# ML estimates (not calculations)

Calculations on crystalline Zr3Mo on amorphous Al2O3 with ML-DFT-r2SCAN (remark: a learned potential made the glass) yield a work of separation with slabs frozen at the interface geometry of 3.8 J/m^2.
Calculations on orthorhombic Ge₂O₇ScY [Imma] with ML-G0W0 with spin-orbit coupling yield an estimated band gap E_g of 5.7 eV.
With ML-RPBE, we obtain for the (001) tetragonal Al₃Au₂PdRhZn surface [P4/nmm] an adsorption energy of atomic hydrogen at the GGA-RPBE level of 0.3 eV.
Calculations on P-6m2 GaSe(0001) on Fm-3m NbC(100) with ML-r2SCAN+rVV10 (remark: this method failed a lab check) yield an ideal work of separation of 0.5 J/m^2.